Approximate values from a learned model for real and hypothetical materials

Calculations on orthorhombic Gd2IrMg(001) surface [#38] with an ML model of the study of adsorption in HSE06+D4 (starting from r²SCAN's structures) yield an adsorption energy ΔE_O calculated with HSE06+D4 of -2.54 eV.

Calculations on trigonal Ta6Si2O11(01-11) surface [#164] with an ML model of the study of adsorption in HSE06+D4 (starting from r²SCAN's structures) yield an adsorption energy ΔE_H calculated with HSE06+D4 of -0.98 eV.